Rough figures, taken from calculations and perturbed at random

| compound | symmetry | system | theory | remark | result |
|---|---|---|---|---|---|
| polar orthorhombic HfO$_2$ | Pca2$_1$ | (Al$_\text{Hf}$ + La$_\text{Hf}$) complex | approximate hybrid DFT (HSE06) | the host may rearrange around Al_Hf–La_Hf(+1); the host may rearrange around Al_Hf–La_Hf(0) | trap level E$_t$ − E$_v$ (+/0) 0.18 eV |
| wurtzite ZnO | P6$_3$mc | (Ag$_\text{Zn}$ + In$_\text{Zn}$) complex | approximate hybrid DFT (HSE06) | - | E$_b$ (neutral defects, energy released on pairing) 1.93 eV |
| hexagonal GaN | - | Vac$_\text{N}$ | approximate hybrid DFT (HSE06) | - | trap level E$_t$ − E$_v$ (+/0) 2.76 eV |
| rutile GeO$_2$ | - | Cu$_\text{i}$ migration, q = +1 | approximate DFT (r2SCAN) | - | energy barrier for migration along [0 0 1] 0.46 eV |
| 4H-SiC | P63mc | Cl on C's site next to Ga on Si's site | approximate hybrid DFT (HSE06) | - | E$_b$ (Cl$_\text{C}$[+] + Ga$_\text{Si}$[−] -> (Cl$_\text{C}$–Ga$_\text{Si}$)[0], energy released on pairing) 1.21 eV |
| low quartz (SiO$_2$) | - | (Al$_\text{Si}$ + S$_\text{O}$) complex | approximate hybrid DFT (HSE06) | - | trap level E$_t$ − E$_v$ (+/0) 1.37 eV |
| alpha-Al2O3 | R-3c | Y on Al's site next to Zr on Al's site | approximate hybrid DFT (HSE06) | some electrons of Y_Al–Zr_Al(-3) may be the host's own | E$_b$ (Y$_\text{Al}$[0] + Zr$_\text{Al}$[−] + 2 e⁻ -> (Y$_\text{Al}$–Zr$_\text{Al}$)[3−], energy released on pairing) 0.85 eV |
| wurtzite AlN | P63mc | S on N's site next to Ti on Al's site | approximate hybrid DFT (HSE06) | - | E$_b$ (Fermi energy at mid-gap, energy released on pairing) -0.56 eV |
| c-Si | - | (Sb$_\text{Si}$ + Vac$_\text{Si}$) complex | approximate hybrid DFT (HSE06) | - | E$_b$ (Fermi energy at the valence band edge, energy released on pairing) 0.96 eV |
| rhombohedral LaAlO$_3$ | - | interstitial vanadium diffusion, q = +2, unpaired electrons: 3 | approximate DFT (r2SCAN) | - | energy barrier for migration along [1 2 $\bar{1}$] 0.99 eV |
| HfSiO4 | I41/amd | Al on Si's site next to N on O's site | approximate hybrid DFT (HSE06) | Al_Si–N_O(+6) has rearranged away from the named sites; Al_Si–N_O(+6) may not be converged; Al_Si–N_O(+4) has rearranged away from the named sites | trap level E$_t$ − E$_v$ (6+/4+) -0.14 eV |
| zinc-blende GaAs | F$\bar{4}$3m | (Be$_\text{Ga}$ + Ga$_\text{As}$) complex | approximate hybrid DFT (HSE06) | - | E$_b$ (Be$_\text{Ga}$[−] + Ga$_\text{As}$[0] -> (Be$_\text{Ga}$–Ga$_\text{As}$)[−], energy released on pairing) 0.71 eV |
| InGaZnO$_4$ (indium gallium zinc oxide) | P2/m | (Al$_\text{Ga}$ + F$_\text{O}$) complex, ordered alloy | approximate hybrid DFT (HSE06) | - | E$_b$ (Fermi energy at mid-gap, energy released on pairing) 0.3 eV |
| monoclinic ZrO$_2$ | - | (Ga$_\text{Zr}$ + N$_\text{O}$) complex | approximate hybrid DFT (HSE06) | - | E$_b$ (Ga$_\text{Zr}$[−] + N$_\text{O}$[5+] -> (Ga$_\text{Zr}$–N$_\text{O}$)[4+], energy released on pairing) 2.72 eV |
| HfZrO$_4$ (hafnium zirconium oxide) | Pc | (Al$_\text{Zr}$ + N$_\text{O}$) complex, ordered alloy | approximate hybrid DFT (HSE06) | - | E$_b$ (Al$_\text{Zr}$[−] + N$_\text{O}$[4+] -> (Al$_\text{Zr}$–N$_\text{O}$)[3+], energy released on pairing) 2.96 eV |
| zinc-blende GaSb | - | Pd$_\text{i}$ migration, q = 0 | approximate DFT (r2SCAN) | - | migration barrier in all three dimensions 0.04 eV |
| monoclinic Ga$_2$O$_3$ | - | (Ge$_\text{Ga}$ + S$_\text{O}$) complex | approximate hybrid DFT (HSE06) | - | E$_b$ (neutral defects, energy released on pairing) -0.05 eV |
| wurtzite BeO | P63mc | Li on Be's site next to Li on Be's site | approximate hybrid DFT (HSE06) | - | trap level E$_t$ − E$_v$ (+/0) 0.38 eV |
| AlAs | F-43m | Sb migration by the interstitial mechanism, zinc-blende, charge -1 | approximate hybrid DFT (HSE06) | In r2SCAN a form with the displaced host atom further from the guest, or the host further rearranged, lies up to 0.6 eV below the lowest compact form | migration barrier in all three dimensions 0.35 eV |
| cubic CaF$_2$ | - | (Vac$_\text{Ca}$ + Vac$_\text{F}$) complex | approximate hybrid DFT (HSE06) | the host may rearrange around v_Ca–v_F(+2); a lower state of v_Ca–v_F(+2) may be missing; the host may rearrange around v_Ca(+1); a lower state of v_Ca(+1) may be missing | E$_b$ (Fermi level at the host's own trapped hole's level, energy released on pairing) -0.09 eV |
| La2O3 | P-3m1 | Cl migration by the vacancy mechanism, hexagonal, on O's site, paired with a vacancy of O, charge +1 | approximate hybrid DFT (HSE06) | If the spin changes on the way, to 2 unpaired electrons, the barrier in r2SCAN could be as low as 2.40 eV; If the spin changes on the way, to 2 unpaired electrons, the barrier in HSE06 could be as low as 2.57 eV | migration barrier in the (0 0 1) plane 2.03 eV |
| C | Fd$\bar{3}$m | (Ge$_\text{C}$ + S$_\text{C}$) complex | approximate hybrid DFT (HSE06) | - | E$_b$ (Ge$_\text{C}$[0] + S$_\text{C}$[+] -> (Ge$_\text{C}$–S$_\text{C}$)[+], energy released on pairing) -0.91 eV |
| Si2N2O | Cmc21 | Al on Si's site next to interstitial H | approximate hybrid DFT (HSE06) | - | E$_b$ (Al$_\text{Si}$[−] + H$_\text{i}$[+] -> (Al$_\text{Si}$–H$_\text{i}$)[0], energy released on pairing) 1.16 eV |